Estimates, from a fitted model

For each compound: ML-estimated Debye θ [K]; ML-estimated temperature of fusion [kelvin]; ML-estimated total thermal conductivity [W/(m K)]; ML-estimated rigidity [GPa]
Al$_{2}$Ge$_{3}$Co$_{3}$O$_{12}$, 624 1779 4.37 89
CoV$_{2}$ClO$_{7}$, 358 1030 2.50 26.8
LaIn$_{2}$F$_{2}$, 213 1172 15.6 19.9
InGa2Pt5, 231 1401 20.0 55
PbCoSr, 181 1171 3.42 21.8
YSiAg, 369 1771 2.72 60
K4Gd2O5 [C2/c], 304 1503 1.88 24.7
Pb$_{0.3}$Sn$_{0.7}$Se$_{0.8}$Te$_{0.2}$, 195 1066 0.78 22.6
RuCrYb$_{3}$Br$_{9}$Cl$_{6}$, 139 704 0.69 8.0
Fe$_{2}$As$_{6}$Au$_{3}$, 234 968 1.41 44.2
Ag$_{2}$BaSiSe$_{4}$, 178 1191 0.469 15.9
PdBaAs, 216 1378 11.0 26.1
VTmLa$_{2}$O$_{6}$ [Pnma, orthorhombic], 394 2502 2.69 64
Ti$_{0.96}$Au$_{0.04}$B$_{1.97}$ [P6/mmm, hexagonal], 1110 3327 89 245
TlAs, 171 714 3.90 20.2
BaAl2NiO5, 441 2021 3.09 55
K$_{2}$S$_{3}$Sc$_{3}$, 360 1749 11.4 30.7
Yb$_{0.4}$Zr$_{0.6}$Ba$_{2}$ [Fd$\bar{3}$m, cubic], 111 908 1.01 7.5
Mn$_{2}$MgSr$_{2}$As$_{2}$O$_{2}$, 281 1628 2.56 42.7
Bi$_{3}$NiMn, 120 743 7.2 13.4
H$_{4}$In$_{6}$O$_{2}$Se$_{3}$, 184 647 1.55 15.0
NiS$_{1.66}$Se$_{0.34}$, 385 1140 4.18 52
CaSb$_{12}$Ru$_{4}$, 269 1361 2.21 50.1
FeTeBr$_{8}$, 117 420 0.80 5.4